At the ML-DFT (r2SCAN) level, Sc4NiCuSi6 (Fmm2) shows a formation energy per atom of -0.69 eV/atom. According to ML-HSEsol, K3GaSn3O12 (P-1) has a formation energy per atom of -1.39 eV/atom.